| formula | functional | remark | result |
|---|---|---|---|
| ZnIn₂Se₄(001) (I-4)/Gd₂O₃(110) (Ia-3) heterojunction | ML-r²SCAN+rVV10 with HSE06 band edges | 4f levels left out | valence band step from Gd₂O₃ to ZnIn₂Se₄ 1.72 eV |
| ScAlO₃(110) (Pnma)/Th₃As₄(0001) (R-3m) heterojunction | ML-r²SCAN+rVV10 with HSE06 band edges | - | valence band step from Th₃As₄ to ScAlO₃ -3.66 eV |
| YCuS₂(100) (Pnma)/SrBi₂O₄(100) (C2/m) heterojunction | ML-r²SCAN+rVV10 with HSE06 band edges | - | valence band step from SrBi₂O₄ to YCuS₂ 1.23 eV |
| InP(111)B (F-43m)/SrSi₆N₈(010) (Imm2) heterojunction | ML-r²SCAN+rVV10 with HSE06 band edges | - | valence band step from SrSi₆N₈ to InP 0.98 eV |
| Na₂Se(111) (Fm-3m)/NaCl(110) (Fm-3m) heterojunction, lattice match 2 | ML-r²SCAN+rVV10 with HSE06 band edges | - | valence band step from NaCl to Na₂Se 2.67 eV |
| Ba₂NF(0001) (R-3m)/Al₆Ge₅(11-20) (R-3c) heterojunction | ML-r²SCAN+rVV10 with HSE06 band edges | - | valence band step from Al₆Ge₅ to Ba₂NF -0.50 eV |
| ZnF₂(110) (P4₂/mnm)/GaS(0001) (P6₃/mmc) heterojunction | ML-r²SCAN+rVV10 with HSE06 band edges | - | valence band step from GaS to ZnF₂ -4.23 eV |
| As₂Se₃(010) (P2₁/c)/GeTe(11-20) (R3m) heterojunction | ML-r²SCAN+rVV10 with HSE06 band edges | - | valence band step from GeTe to As₂Se₃ -1.02 eV |
| Bi₂O₃(010) (P2₁/c)/Ag₂BaS₂(0001) (P-3m1) heterojunction | ML-r²SCAN+rVV10 with HSE06 band edges | - | valence band step from Ag₂BaS₂ to Bi₂O₃ -0.78 eV |
| ZnS(110) (F-43m)/Ge(100) (Fd-3m) heterojunction | ML-r²SCAN+rVV10 with HSE06 band edges | - | valence band step from Ge to ZnS -2.02 eV |
| CsCuO(110) (Cmcm)/ScTaO₄(110) (P2/c) heterojunction | ML-r²SCAN+rVV10 with HSE06 band edges | - | valence band step from ScTaO₄ to CsCuO 4.11 eV |
| Sr₂NI(0001) (R-3m)/Ag₂O₃(110) (Fdd2) heterojunction | ML-r²SCAN+rVV10 with HSE06 band edges | - | valence band step from Ag₂O₃ to Sr₂NI 0.55 eV |
| AlP(110) (F-43m)/GeO₂(100) (P4₂/mnm) heterojunction | ML-r²SCAN+rVV10 with HSE06 band edges | - | valence band step from GeO₂ to AlP 2.64 eV |
| AlN(11-20) (P6₃mc)/BaSe(100) (Fm-3m) heterojunction | ML-r²SCAN+rVV10 with HSE06 band edges | - | valence band step from BaSe to AlN -1.04 eV |
| KMgF₃(110) (Pm-3m)/AlAs(110) (F-43m) heterojunction | ML-r²SCAN+rVV10 with HSE06 band edges | - | valence band step from AlAs to KMgF₃ -6.49 eV |
| MgO(100) (Fm-3m)/InSe(0001) (P6₃/mmc) heterojunction | ML-r²SCAN+rVV10 with HSE06 band edges | - | valence band step from InSe to MgO -0.66 eV |